| Formula | Space group | Method | Formation energy from the elements [eV per atom] |
|---|---|---|---|
| Hg2HF3 | P21/c | ML-r2SCAN | -1.36 |
| Sc4PdCu3 | P4/mmm | ML-PBEsol | -0.43 |